Values estimated by a neural network for materials that may not exist (not simulated directly).

When Ti5Al2 (space group C2/m) is calculated with ML-r²SCAN, the Drude plasma energy ħΩ_p is 1.85 eV.